## ScCu2Ga on Cd2SeTe(110)
ML-DFT-r2SCAN results
interface energy per unit area: -0.33 J/m^2

## HfOs on BP(110)
ML-DFT-r2SCAN results
interface energy per unit area: 1.44 J/m^2

## TaRu on Si(111), with segregated S
ML-DFT-r2SCAN results
interface energy per unit area: -0.26 J/m^2

## ZrGe on ZnSe(110)
ML-DFT-r2SCAN results
interface energy per unit area: 0.09 J/m^2

## Zr6FeAl2/ZnS(110) contact
ML-DFT-r2SCAN results
interface energy per unit area: -0.60 J/m^2

## TaPt3/GaAs(001) contact
ML-DFT-r2SCAN results
interface energy per unit area: 1.05 J/m^2

## Mo3Si/c-BN(001) contact
ML-DFT-r2SCAN results
interface energy per unit area: 4.21 J/m^2

## PdGa5 on InAs(110)
ML-DFT-r2SCAN results
interface energy per unit area: 0.42 J/m^2

## Sr5Ge3/GaN(0001) contact
ML-DFT-r2SCAN results
interface energy per unit area: 1.11 J/m^2

## Ru2Si/3C-SiC(110) contact
ML-DFT-r2SCAN results
interface energy per unit area: 1.88 J/m^2

## CuGa2/O-terminated diamond(001) contact
ML-DFT-r2SCAN results
interface energy per unit area: -2.39 J/m^2

## Ca/ZnS(110) contact
ML-DFT-r2SCAN results
interface energy per unit area: -4.90 J/m^2

## WNi4/CdSe(0001) contact
ML-DFT-r2SCAN results
interface energy per unit area: 1.13 J/m^2

## Pb on N-terminated diamond(001)
ML-DFT-r2SCAN results
interface energy per unit area: 3.73 J/m^2

## IrGe on c-BN(110)
ML-DFT-r2SCAN results
interface energy per unit area: 3.85 J/m^2

## ReSi/In2AsP(110) contact
ML-DFT-r2SCAN results
interface energy per unit area: 1.50 J/m^2

## YAu/Si(001) contact
ML-DFT-r2SCAN results
interface energy per unit area: 0.24 J/m^2

## NbPt2/InP(001) contact
ML-DFT-r2SCAN results
interface energy per unit area: 0.76 J/m^2

## LaOs2/6H-SiC(0001) contact
ML-DFT-r2SCAN results
interface energy per unit area: 1.08 J/m^2

## OsO2/c-BN(110) contact
ML-DFT-r2SCAN results
interface energy per unit area: -0.37 J/m^2

## MnSi/In2AsP(001) contact
ML-DFT-r2SCAN results
interface energy per unit area: 1.93 J/m^2

## YIn3/AlAs(001) contact
ML-DFT-r2SCAN results
interface energy per unit area: 0.26 J/m^2

## Ni2Ga3/CdS(10-10) contact
ML-DFT-r2SCAN results
interface energy per unit area: 1.00 J/m^2

## ScSb on Si(110), with segregated Sn
ML-DFT-r2SCAN results
interface energy per unit area: 0.95 J/m^2

## ZrNi2Ga on AlN(10-10)
ML-DFT-r2SCAN results
interface energy per unit area: 1.61 J/m^2

## Cu2As/β-Ga2O3(001) contact
ML-DFT-r2SCAN results
interface energy per unit area: 1.31 J/m^2

## Ti3Pt5/Ga2AsP(001) contact
ML-DFT-r2SCAN results
interface energy per unit area: 0.92 J/m^2

## Pd3B/c-BN(001) contact
ML-DFT-r2SCAN results
interface energy per unit area: 4.29 J/m^2

## NiGa/Ga2AsP(001) contact
ML-DFT-r2SCAN results
interface energy per unit area: 1.00 J/m^2

## IrSn2 on InAlAs2(110)
ML-DFT-r2SCAN results
interface energy per unit area: 0.86 J/m^2

## NbPt2/ZnO(000-1) contact
ML-DFT-r2SCAN results
interface energy per unit area: 0.85 J/m^2

## Mo2N/Si(111) contact
ML-DFT-r2SCAN results
interface energy per unit area: 0.88 J/m^2